# Values estimated by a neural network (not simulated directly)

Calculations on the v_{Hf} defect in InHfF5 (indium hafnium fluoride) (Immm) with ML-DD-RSH-CAM (remark: further charges may be stable) yield a (+1/0) defect level above the top of the valence band of 1.59 eV.